Estimated by a model fitted to DFT

| compound | theory | remark | work of separation [J/m²] |
|---|---|---|---|
| Ti3AlN(110) [Pm-3m]/Pd4Se(100) [P-421c] interface | ML-predicted r2SCAN+rVV10 | - | 5.2 |
| Rh(111) on TiB(101) (FeB structure) | ML-predicted r2SCAN+rVV10 | this method has passed no lab check, and failed one on pairs that react | 4.8 |
| YSi2(001) [I41/amd]/SrZrO3(010) [Pnma] interface | ML-predicted r2SCAN+rVV10 | this method failed a lab check: work of separation | 1.4 |
| Hf(0001) [P63/mmc]/K2PtS2(011) [Immm] interface | ML-predicted r2SCAN+rVV10 | this method failed a lab check: work of separation | 1.3 |
| Cu2SnTe3(101) [Imm2]/ZrS2(0001) [P-3m1] interface | ML-predicted r2SCAN+rVV10 | this method failed a lab check: work of separation | 0.4 |
| CuAu3(110) [Pm-3m]/Li2AgSb(110) [F-43m] interface | ML-predicted r2SCAN+rVV10 | this method failed a lab check: work of separation | 1.8 |
| P4mm BaTiO3(100) on P4/nmm PrOCl(001) | ML-predicted r2SCAN+rVV10 | - | 0.7 |
| Fm-3m Co2MnGe(110) on Pm-3m CuAu3(111) | ML-predicted r2SCAN+rVV10 | - | 2.8 |
| SrTl(100) [Pm-3m]/Pr2O2Se(01-11) [P-3m1] interface | ML-predicted r2SCAN+rVV10 | this method failed a lab check: work of separation | 0.9 |
| BaPd(010) [Cmcm]/MgTa2O6(100) [P42/mnm] interface | ML-predicted r2SCAN+rVV10 | this method failed a lab check: work of separation | 1 |
| TiC(100) [Fm-3m]/Cs2P3(111) [Fmmm] interface | ML-predicted r2SCAN+rVV10 | this method failed a lab check: work of separation | 0.5 |
| Pd13Te3(100) [Fd-3m]/FePt(001) [P4/mmm] interface | ML-predicted r2SCAN+rVV10 | - | 3.9 |